# Values estimated by a neural network (not calculations)

compound; space group; system; theory; ionization potential (IP) [eV]
Sr2TiTe4; C2; (10-1) surface, from the bulk band edges; ML-DFT-r2SCAN; 4.7
RuCN2; R-3m, rhombohedral; (0001) face, from the bulk band edges; ML-DFT-HSE06; 6.8
double perovskite Ca2MgWO6; -; (1 0 -1) face, from the bulk band edges; ML-DFT-HSE06; 7.9
HfZrSnO6; P-1; (011) surface, from the bulk band edges; ML-DFT-HSE06; 8.3